amorphous SiO2/HfO2 with an oxide layer of 75% Ba and 25% Hg
functional: ML-r2SCAN
remark: a learned potential made the glass; this method failed a lab check; the HfO2 is largely crystalline
threshold-voltage change (ΔV_TH): -1.318 V